{"compound": "(213̄0) hexagonal TbSnO₃ surface", "space_group": "P6₃cm", "method": "ML-DFT-r2SCAN", "remark": "4f levels left out", "ionization energy [eV]": 5.19}